Estimated by a model fitted to DFT

| Compound | Space group | System | Functional | Remark | Result |
|---|---|---|---|---|---|
| CdTe | F-43m | -1 state of F on the Te site paired with a Te vacancy, zinc-blende | ML-estimated r2SCAN | - | migration barrier 1.71 eV |
| hexagonal La2O3 | - | Na on La's site next to P on O's site | ML-predicted HSE06 | - | pair binding energy at total charge +5 3.4 eV |
| GeO2 | P42/mnm | mobile interstitial Co in charge state 0, rutile | ML-estimated r2SCAN | - | long-range migration barrier 0.28 eV |
| alpha-Al2O3 | - | F_O-Se_O pair | ML-HSE06 | shallow levels aren't counted | transition level above valence band (+4/+3) 0.07 eV |
| SiC | - | Mn on the Si site paired with a Si vacancy in charge state +1, 3C | surrogate r2SCAN | - | migration barrier 5.92 eV |
| Hf0.5Zr0.5O2 in hafnia's polar orthorhombic form, with Hf and Zr in alternate (001) planes | - | In_Hf-N_O pair | ML-estimated HSE06 | - | binding energy (positive if they attract) (Fermi level at the conduction band's bottom) -0.15 eV |
| monoclinic HfO2 | - | extra, interstitial C atom beside Ca on the Hf site | ML-HSE06 | - | binding energy (positive if they attract) (Ca_Hf(-2) + C_i(+4) → Ca_Hf–C_i(+2)) 2.74 eV |
| β-Ga2O3 | - | Be on Ga's site next to interstitial Co | ML-HSE06 | - | pair binding energy (Be_Ga(-1) + Co_i(+1) → Be_Ga–Co_i(0)) 1.05 eV |
| tetragonal SrTiO3 | - | Se at a site normally held by O immediately neighbouring the O_Sr substitutional defect | ML-estimated HSE06 | shallow levels aren't counted | transition level above valence band (+8/+6) 0.49 eV |
| wurtzite AlN | - | nearest-neighbor pair of Be in place of one Al atom and As on the N site | ML-HSE06 | - | binding energy (positive if they attract) (As_N(0) + Be_Al(-1) → As_N–Be_Al(-1)) 0.61 eV |
| Si-I | - | S_Si-Mn_i pair | estimated HSE06 | shallow levels aren't counted | depth of the +1/0 level below the CBM 0.11 eV |
| Ge | - | Hf on the Ge site paired with a Ge vacancy with charge 0, diamond-cubic | estimated HSE06 | - | kinetic barrier to long-range diffusion 1.79 eV |
| crystalline InGaZnO4, with Ga and Zn ordered in rows | - | Ta substituting for Ga paired with an Y atom occupying a Ga site | ML-predicted HSE06 | - | fixed-charge binding energy for Ta_Ga(+2) + Y_Ga(0) → Ta_Ga–Y_Ga(+2) 0.19 eV |
| quartz (SiO2) | P3221 | complex of Y substituting for Si and a Na interstitial | surrogate HSE06 | - | charge-conserving binding energy for Y_Si(0) + Na_i(+1) → Y_Si–Na_i(+1) 0.7 eV |
| zinc-blende AlAs | F-43m | single Ta atom replacing Al and Ga on the Al sublattice on neighbouring sites | ML-estimated HSE06 | - | binding energy at E_F = the valence band's top 0.02 eV |
| zinc-blende InP | - | Sb on In's site next to interstitial Fe | ML-estimated HSE06 | - | reaction energy gain for Sb_In(+1) + Fe_i(0) + e⁻ → Sb_In–Fe_i(0) 0.24 eV |
| tetragonal ZrO2 | - | interstitial Pt atoms in charge state 0 | estimated HSE06 | - | energy barrier for diffusion (excluding formation) 1.51 eV |
| hexagonal BN | - | Mn-on-B substitution immediately neighbouring the Li interstitial | ML-HSE06 | shallow levels aren't counted | transition level above valence band (+2/+1) 0.29 eV |
| α-SnO | P4/nmm | C in place of one Sn atom paired with an extra, interstitial Mn atom | surrogate HSE06 | - | equilibrium binding energy at the valence band's top 1.03 eV |
| wurtzite GaN | P63mc | extra, interstitial Cr atom beside substitutional Fe on the Ga sublattice | ML-HSE06 | - | binding energy with pair and constituents neutral 1.55 eV |
| wurtzite ZnO | P63mc | V_Zn-N_i pair | ML-estimated HSE06 | - | binding energy (positive if they attract) (v_Zn(0) + N_i(+2) → v_Zn–N_i(+2)) 3.58 eV |
| C | Fd-3m | complex of Ag in place of one C atom and Be on the C site | ML-estimated HSE06 | shallow levels aren't counted | +1/0 level relative to the VBM 0.78 eV |
| rock-salt MgO | - | N occupying one O site directly beside one Sr atom in place of a host Mg atom | ML-HSE06 | shallow levels aren't counted | energy of the +2/+1 transition below the conduction band bottom 6.03 eV |
| bulk 2H-WSe2 | - | complex of F at a Se site and Fe replacing a W atom | estimated HSE06 | - | complex binding energy, F_Se(+1) + Fe_W(0) → F_Se–Fe_W(+1) 0.34 eV |